{"compound": "La5Tb5Ni4S12O12", "space_group": "P3m1", "method": "ML-DFT-r2SCAN", "bulk modulus K [GPa]": 97}